tetragonal AlCu2RhSmSr(001) slab in I4/mmm, No. 139; ML-PBEsol; WF 2.3 eV
Zn3PtO5 in P-1; ML-HSE06; predicted band gap 2.7 eV
monoclinic Er3P4Pd7 in C2/m, No. 12; ML-r²SCAN; rigidity modulus 58 GPa
monoclinic O6Pd2Rh in C2/m, No. 12; ML-r²SCAN+rVV10; electron effective mass 4 mₑ
Ti2NbSc in Fm-3m; ML-r²SCAN; incompressibility 101 GPa
a-Si0.51Y0.38Al0.11O1.755; ML-r²SCAN (remark: a learned potential made the glass); static dielectric constant 9
Bi3AsO7 in P-1, Bi and As on each other's sites, charge: 0; ML-r²SCAN; E_f (close antisite pair) 2.0 eV
monoclinic AgB2Ga2O7 in C2, No. 5; ML-HSE06; predicted band gap 1.8 eV